Neural-network predictions for possibly hypothetical materials (not simulated directly).

HgAl2Te3S (space group P1), interstitial Te, in the growth that favours it most / ML-r2SCAN with HSE06 band edges (remark: further charges may be stable) / formation energy with Fermi level in mid gap 1.84 eV
monoclinic Y<sub>3</sub>RuMn<sub>3</sub> (space group No. 12), Vac<sub>Mn</sub><sup>0</sup> defect, Mn-rich / ML-r2SCAN / defect formation energy 1.14 eV
trigonal NaTi<sub>5</sub>O<sub>4</sub> (space group No. 164), (0001) facet / ML-r2SCAN+rVV10 / surface energy 1.05 J/m²
FrNpBr6 (space group R-3m) / ML-r2SCAN+U / energy of formation -1.52 eV per atom
amorphous 39.9Ta<sub>2</sub>O<sub>5</sub>·60.1ZrO<sub>2</sub> / ML-r2SCAN+rVV10 (remark: a learned potential made the glass) / density 6.92 g/cm³
amorphous Hf0.7Si0.3O2 on Ge / ML-r2SCAN with hybrid band edges (remark: a learned potential made the glass; this method failed a lab check) / electron barrier 3.13 eV
MgS<sub>0.25</sub>Te<sub>0.75</sub>/In<sub>0.3125</sub>Al<sub>0.6875</sub>As<sub>0.375</sub>Sb<sub>0.625</sub> interface on a (001) InAs<sub>0.5625</sub>P<sub>0.4375</sub> substrate / ML-HSE06 with spin–orbit coupling (remark: this method failed a lab check) / electron barrier from the first layer into the second -0.21 eV
cubic ordered In<sub>0.875</sub>Ga<sub>0.125</sub>As (space group No. 216), (100) facet, from the bulk band edges / ML-r2SCAN+rVV10 / ionization potential 4.74 eV